Estimated by a model fitted to DFT

anatase TiO2 (space group I41/amd), Ni interstitial next to a C atom occupying an O lattice site (Ni_i–C_O) by estimated hybrid DFT (HSE06) (remark: shallow levels aren't counted) -> ε(7+/8+) − Ev 1.89 eV